Estimates for ideal, clean interfaces

Q: What does ML-estimated r2SCAN+rVV10 give for ZrTe(10-10) grown on LaGa2(0001)?
A: The work of separation is 1.9 J/m².

Task: estimate the ML-estimated r2SCAN+rVV10 result for CuAu3(110) grown on Al(111).
Answer: work of separation 2.7 J/m²

Task: estimate the ML-estimated r2SCAN+rVV10 result for PtCoO2(0001) grown on Ta2B(211).
Answer: work of separation 6.8 J/m²

Q: What does ML-estimated r2SCAN+rVV10 give for YGe3(010) grown on MnPt(001)?
A: The work of separation is 3.9 J/m².

Q: What does ML-estimated r2SCAN+rVV10 give for PdCoO2(0001) grown on K2SO4(100) (remark: this method failed a lab check: work of separation)?
A: The work of separation is 0.5 J/m².

Q: What does ML-estimated r2SCAN+rVV10 give for Er(0001) grown on Ta(111)?
A: The work of separation is 3.5 J/m².

Q: What does ML-estimated r2SCAN+rVV10 give for ScPt(110) grown on VN(100)?
A: The work of separation is 2.1 J/m².

Task: estimate the ML-estimated r2SCAN+rVV10 result for LaCu2(10-11) grown on Pt(111).
Answer: work of separation 3.9 J/m²

Q: What does ML-estimated r2SCAN+rVV10 give for HoMg(110) grown on RbF(100) (remark: this method failed a lab check: work of separation)?
A: The work of separation is 0.5 J/m².

Q: What does ML-estimated r2SCAN+rVV10 give for Fm-3m LiBr(110) on Fm-3m K2Se(111)?
A: The work of separation is 0.2 J/m².

Q: What does ML-estimated r2SCAN+rVV10 give for CoSn2(101) grown on Ca2SiO4(100) (remark: this method failed a lab check: work of separation)?
A: The work of separation is 0.6 J/m².

Q: What does ML-estimated r2SCAN+rVV10 give for Ag(110) grown on SrRuO3(100)?
A: The work of separation is 1.4 J/m².

Q: What does ML-estimated r2SCAN+rVV10 give for Sr4P2O(001) grown on V2O5(001)?
A: The work of separation is 1.2 J/m².

Task: estimate the ML-estimated r2SCAN+rVV10 result for TiAl(001) grown on PdAs2(111).
Answer: work of separation 3.9 J/m²

Q: What does ML-estimated r2SCAN+rVV10 give for RuAl(110) grown on Y3Ge5(001)?
A: The work of separation is 3.1 J/m².

Q: What does ML-estimated r2SCAN+rVV10 give for IrGe(011) grown on BaNiO3(10-10) (remark: this method failed a lab check: work of separation)?
A: The work of separation is 1.3 J/m².